ML estimates (not first-principles results):

crystal, method, remark, Schottky barrier Φ_n [eV]
V2AlC (0001) [P63/mmc]/YInO3 (11-20) [P63cm] interface, ML-r2SCAN+rVV10 with HSE06 band edges, this method failed a lab check, 0.1
Sb2Te (0001) [P-3m1]/AgGaS2 (110) [I-42d] interface, ML-r2SCAN+rVV10 with HSE06 band edges, this method failed a lab check, 0.9
PtSn2 (110) [Fm-3m]/ZrSiO4 (110) [I41/amd] interface, ML-r2SCAN+rVV10 with HSE06 band edges, this method failed a lab check, 1.9
"Fm-3m Ca(110) on Pm-3m Na3OCl(100), fit 2", ML-r2SCAN+rVV10 with HSE06 band edges, this method failed a lab check, 0.0
Au (111) [Fm-3m]/CdP2 (010) [Pna21] interface, ML-r2SCAN+rVV10 with HSE06 band edges, this method failed a lab check, 1.4
Ir3Ge7 (110) [Im-3m]/NaCl (110) [Fm-3m] interface, ML-r2SCAN+rVV10 with HSE06 band edges, this method failed a lab check, 2.6
Ni2Si (101) [Pnma]/Ga2Se3 (010) [Cc] interface, ML-r2SCAN+rVV10 with HSE06 band edges, this method failed a lab check, 1.0
Mn3Ga (112) [I4/mmm]/Li3PO4 (100) [Pnma] interface, ML-r2SCAN+rVV10 with HSE06 band edges, this method failed a lab check, 3.7